According to ML-r2SCAN+rVV10, Cu2ZnInS4 (P2, no. 3) has a shear modulus of 25.8 GPa.
According to ML-DFT (r2SCAN), a neutral O vacancy in Ba3Hf3Si2O13 (P-62m) (O-rich) has a ΔEf of 6.17 eV.
At the ML-DFT (r2SCAN) level, Mn as a dilute alloying solute in body-centered cubic Mo shows a heat of solution ΔH_sol from the pure element of 0.24 eV.
According to ML-DFT (r2SCAN), W3Ga on amorphous ZrO2 (remark: a learned potential made the glass) has an unrelaxed work of separation of 1.61 J/m2.
According to ML-r2SCAN+U+rVV10, BaFe2Br8 (C2/m, no. 12) has an average electron effective mass of 18.0 m_0.
According to an ML model of the study of adsorption in HSE06 (starting from r2SCAN's structures), the Ti4SiN3(20-21) surface (P63/mmc, no. 194) has an energy of oxygen adsorption with the Heyd–Scuseria–Ernzerhof (HSE06) functional of -1.87 eV.
At the ML-DFT (r2SCAN) level, Lu3Si5 on N-terminated diamond(001) shows an interfacial energy per unit area (γ_int) of 1.81 J/m2.
At the ML-r2SCAN+rVV10 level, orthorhombic Ag2SO4(011) on top of orthorhombic BaPdS2(010) (remark: this method failed a lab check) shows a work of separation of 0.98 J/m2.